Properties predicted by machine learning for known or invented materials (not simulated directly):

When TiCu₄Pt₂ in P1 is calculated with ML-DFT (r2SCAN), the N(EF) is 0.371 per eV per atom.
We ran ML-DFT (r2SCAN) on Cu₃Au₄ in I4/mmm and found that its N(EF) is 0.279 per eV per atom.
When K₂LiCdF₆ in Fm3̄m is calculated with ML-DFT (r2SCAN), the N(EF) is 0.471 per eV per atom.
We ran ML-DFT (r2SCAN) on Pt₄MgGa₃ in P4/mmm and found that its N(EF) is 0.249 per eV per atom.
When AlAuZn₂ in Cmmm is calculated with ML-DFT (r2SCAN), the N(EF) is 0.238 per eV per atom.
We ran ML-DFT (r2SCAN) on Pt₄Au₃Ga₂ in C2/m and found that its N(EF) is 0.307 per eV per atom.
We ran ML-DFT (r2SCAN) on Ti2GaC in P63/mmc and found that its N(EF) is 0.286 per eV per atom.
When La₂YAg₆ in P6/mmm is calculated with ML-DFT (r2SCAN), the N(EF) is 0.77 per eV per atom.
We ran ML-r2SCAN+rVV10 on Ir₂TaSe₆ in C2/m and found that its N(EF) is 0.339 per eV per atom.
When YU₉Co₂Si₄Pb in Cmmm is calculated with ML-DFT (r2SCAN), the N(EF) is 1.07 per eV per atom.
We ran ML-DFT (r2SCAN) on Hf₃Zr₂MnNb₆Al₂ in R3̄m and found that its N(EF) is 0.97 per eV per atom.
We ran ML-DFT (r2SCAN) on Ca₂Pd₂Cd in C2/c and found that its N(EF) is 0.388 per eV per atom.
We ran ML-r2SCAN+rVV10 on Ni₂InTiSe₄ in P6₃/mmc and found that its N(EF) is 0.364 per eV per atom.
We ran ML-DFT (r2SCAN) on Fe₁₅Sn in Pm3̄m and found that its N(EF) is 0.621 per eV per atom.
When Mg₈Cu₂In in C2/m is calculated with ML-DFT (r2SCAN), the N(EF) is 0.322 per eV per atom.
We ran ML-DFT (r2SCAN) on Ti6TaRh5 in Immm and found that its N(EF) is 0.685 per eV per atom.
When Pt4Zn4Ga3 in Immm is calculated with ML-DFT (r2SCAN), the N(EF) is 0.281 per eV per atom.
We ran ML-DFT (r2SCAN) on Ga3Ru2Pt3 in Immm and found that its N(EF) is 0.392 per eV per atom.
We ran ML-r2SCAN+rVV10 on SnGeSb₂ in R3̄m and found that its N(EF) is 0.439 per eV per atom.
We ran ML-DFT (r2SCAN) on NbVW₄ in Fmmm and found that its N(EF) is 0.458 per eV per atom.
We ran ML-DFT (r2SCAN) on SrAgAu₂Sn in I4̄m2 and found that its N(EF) is 0.390 per eV per atom.
When ZrCo₂SiC in Cmcm is calculated with ML-DFT (r2SCAN), the N(EF) is 0.311 per eV per atom.
We ran ML-DFT (r2SCAN) on Zr₂WTi₅B₂ in P4/mbm and found that its N(EF) is 0.94 per eV per atom.
We ran ML-DFT (r2SCAN) on MnPdAl in P6̄2c and found that its N(EF) is 0.367 per eV per atom.
We ran ML-DFT (r2SCAN) on SrPdTiSc in R3m and found that its N(EF) is 0.82 per eV per atom.
We ran ML-DFT (r2SCAN) on SrSeMgCu in F4̄3m and found that its N(EF) is 0.392 per eV per atom.
We ran ML-DFT (r2SCAN) on Ca₅Ga₄ in C2/m and found that its N(EF) is 0.582 per eV per atom.
When Si₄AsTe₅ in C2/m is calculated with ML-DFT (r2SCAN), the N(EF) is 0.284 per eV per atom.
We ran ML-DFT (r2SCAN) on Li₃Ga in Pmmn and found that its N(EF) is 0.281 per eV per atom.
When Zr₆Ti₄Cu₃Si₂ in Pbam is calculated with ML-DFT (r2SCAN), the N(EF) is 0.84 per eV per atom.
When CaRhAl₅ in P4/mmm is calculated with ML-DFT (r2SCAN), the N(EF) is 0.283 per eV per atom.
When Zr₄Be₂AlB₈ in P6/mmm is calculated with ML-DFT (r2SCAN), the N(EF) is 0.159 per eV per atom.